Surrogate-model predictions for materials that may not exist (not simulated directly)

* tetragonal S1 Si1 (I4_1/a): ML-r²SCAN+rVV10 mh 0.86 m_0
* trigonal ordered Zr0.5Ti0.5Mn2 (P-3m1): ML-r²SCAN bulk modulus 78 GPa
* orthorhombic Se2 Si1 (Ibam), Cl substitutional on Se: ML-HSE (remark: further charges may be stable) (0/-) thermodynamic transition level above the valence band edge 2.03 eV
* monoclinic La1 O6 Sr2 Ta1 (C2/m), (111) face, from the bulk band edges: ML-HSE E_vac − E_VBM 6.49 eV
* amorphous CaO-Al2O3-SiO2 (23.5 mol% SiO2 and 17.6 mol% Al2O3, balance CaO): ML-r²SCAN+rVV10 (remark: a learned potential made the glass) E 82 GPa
* MgPdF6(0001) (R-3) with a BaMgF4(010) (Cmc2_1) overlayer: ML-r²SCAN+rVV10 with HSE06 band edges Ev(BaMgF4) - Ev(MgPdF6) 1.07 eV
* tetragonal Ba1 Sn1 Te2 (P4/nmm), (001) face: ML-r²SCAN+rVV10 E_vac − E_VBM 4.50 eV
* amorphous Te67Ge12Al12Bi9 oxide: ML-r²SCAN+rVV10 (remark: a learned potential made the glass) ΔE_form -1.40 eV/atom